formula	symmetry	system	functional	remark	result
CuTa2O6	P42/mnm	(101) surface, from the bulk band edges	ML-HSE06 hybrid DFT	-	valence band maximum below the vacuum level 8.1 eV
N4Si2Zr	Pbca	-	ML-r2SCAN meta-GGA	-	ΔEf -1.4 eV per atom
Zn2Ge3O8	P63mc	-	ML-r2SCAN meta-GGA	-	average electron effective mass 0.3 m_0
body-centered tetragonal indium	-	dilute Ge solute	ML-r2SCAN meta-GGA	-	enthalpy of solution from the pure element 0.7 eV
Ag5Ni	P-3m1	-	ML-r2SCAN meta-GGA	-	ΔEf 0.1 eV per atom
bilayer of TaAlTe4	-	-	ML-r2SCAN+rVV10	this method failed a lab check	work of adhesion (Wad) 0.31 J/m^2
yttrium fluorosulfide (YSF)	Pnma	(102) facet	ML-r2SCAN+rVV10	-	valence band maximum below the vacuum level 6.2 eV
Co3NbO16P4	Pm	-	ML-r2SCAN+rVV10	-	predicted energy gap 0.3 eV